{"compound": "orthorhombic ordered NbW1.5Mo0.5", "space_group": "Imma", "method": "ML-r²SCAN", "electronic density of states at the Fermi level N(E_F) [per eV per atom]": 0.429}
{"compound": "monoclinic Fe3Mg4Pd2", "space_group": "C2/m", "method": "ML-r²SCAN", "current spin polarization [%]": 66}
{"compound": "Sr3Pt2In2", "space_group": "Pbcm", "method": "ML-r²SCAN", "optical reflectivity R at 450 nm [%]": 45.8}
{"compound": "tetragonal AuDyGaHo3", "space_group": "P4mm", "method": "ML-r²SCAN", "average sound speed v_avg [km s⁻¹]": 2.05}